formula & space group & case & functional & remark & result \\
\hline
Co2MnO6 & Cmce & - & ML-HSE06 & - & predicted band-gap energy 2.50 eV \\
orthorhombic Sr2InGaAg5 & Cmmm & - & ML-r²SCAN & - & bulk modulus B 54 GPa \\
monoclinic Y2V6Ni3S14 & C2 & (001) surface plane & ML-r2SCAN+rVV10 & - & surface energy γ 0.87 J/m^2 \\
monoclinic Bi2(SO4)3 & P21/c & at 300 K & ML-r²SCAN & - & isotopically pure lattice thermal conductivity 0.73 W/m-K \\
AlP/ZnS0.25Se0.75 on Si0.78125Ge0.21875(001) & - & - & ML-HSE06+SOC & this method failed a lab check & Ev(AlP) - Ev(ZnS0.25Se0.75) 0.03 eV \\
monoclinic MgV6O11 & Cc & - & ML-r2SCAN+U & without LO-TO splitting & top zone-centre optical mode 717 cm^-1 \\
hexagonal ordered Si1.8Ge1.2Sb2O9 & P63/m & - & ML-r2SCAN+rVV10 & - & effective mass of holes 2.95 m₀ \\
junction between NaNbO3 and AgTaO3, strained to LaGaO3 (001) & - & - & an ML model of a dielectric-dependent hybrid+SOC & this method failed a lab check & Ev(NaNbO3) - Ev(AgTaO3) -0.76 eV \\
hexagonal Ca3GaN3 & P63/m & - & ML-HSE06 & - & predicted band-gap energy 1.79 eV \\
triclinic SrAc2InRu2O10 & P-1 & - & ML-HSE06 & - & predicted band-gap energy 1.43 eV \\
junction between NaSbO3 and CaSn0.75Hf0.25O3, strained to CaZr0.5Ge0.5O3 (001) & - & - & an ML model of a dielectric-dependent hybrid+SOC & this method failed a lab check & Ev(NaSbO3) - Ev(CaHf0.25Sn0.75O3) -0.25 eV \\
trigonal Ir5Ru & P-3m1 & (10-10) surface plane & ML-r2SCAN+rVV10 & - & WF 5.23 eV \\
Sc/Al2O3 gate stack & - & - & ML-r²SCAN & a learned potential made the glass; this method failed a lab check & eWF 3.44 eV \\
C6H7IClS & P31m & - & ML-r2SCAN+rVV10 & - & predicted band-gap energy 3.10 eV \\
NbS2/1L-GaSe contact & - & - & ML-r2SCAN+rVV10 & - & Wad (unrelaxed) 0.27 J/m^2 \\
orthorhombic BaEu2Mn2O7 & Cmcm & - & ML-r2SCAN+U & - & predicted band-gap energy 0.00 eV \\
amorphous Fe61Ti24P15 & - & - & ML-r²SCAN & a learned potential made the glass & energy of formation from the elements -0.23 eV/atom \\
Zr0.9Ba0.1O1.9/1L-WSe2 insulator-semiconductor interface & - & - & ML-r2SCAN with hybrid band edges & a learned potential made the glass; this method failed a lab check & conduction band offset (Zr0.9Ba0.1O1.9 relative to WSe2) 1.59 eV \\
Ni(001) on WC-ended W2C(110) (ζ-Fe2N structure) & - & - & ML-r2SCAN+rVV10 & this method failed a lab check & work of separation (WoS) 4.61 J/m^2 \\
orthorhombic HgCd2S2Se & Cmc21 & - & ML-r2SCAN+rVV10 & without LO-TO splitting & top zone-centre optical mode 285 cm^-1 \\
orthorhombic Ag2HgSBr2 & Cmc21 & - & ML-r2SCAN+rVV10 & - & effective mass of holes 2.37 m₀ \\
crystalline Ru3Zr/SiO2 gate stack & - & - & ML-r²SCAN & a learned potential made the glass; this method failed a lab check & eWF 4.10 eV \\
orthorhombic In2SiO5 & Cmc21 & - & ML-r2SCAN+rVV10 & - & static relative permittivity 9.6 \\
monoclinic Hf5H & C2/m & (001) surface plane & ML-r²SCAN & - & WF 3.97 eV \\